Machine-learning estimates, not calculations

[ML-r2SCAN+rVV10] film of Sc3InN(100) [Pm-3m] on TaN(100) [Fm-3m]: ideal work of separation = 3.98 J m⁻²
[ML-r2SCAN+rVV10] film of SrSn(111) [Cmcm] on In(101) [I4/mmm]: ideal work of separation = 1.07 J m⁻²
[ML-r2SCAN+rVV10] film of CaCN2(01-12) [R-3m] on HfSe3(001) [P21/m]: ideal work of separation = 0.38 J m⁻²
[ML-r2SCAN+rVV10] film of TiSi2(111) [Fddd] on CuInO2(11-20) [R-3m] (remark: this method failed a lab check: work of separation): ideal work of separation = 1.85 J m⁻²